{"formula": "Mn2CoGe3PbS7", "sg": "P31m", "xc": "ML-HSEsol", "E(lowest non-FM order) − E(FM) [meV per magnetic atom]": -59}
{"formula": "IrCr", "sg": "P4/mmm", "xc": "ML-r2SCAN", "E(lowest non-FM order) − E(FM) [meV per magnetic atom]": -217}